{"formula": "YS on a BeTe(001) substrate", "xc": "ML-DFT (r2SCAN)", "interfacial energy γ [J/m²]": -0.32}
{"formula": "rhombohedral RbTbSe2(10-14)/cubic MgS(100) junction", "xc": "ML-r2SCAN+rVV10 with HSE06 band edges", "remark": "4f levels left out", "VBO (RbTbSe2 relative to MgS) [eV]": 0.80}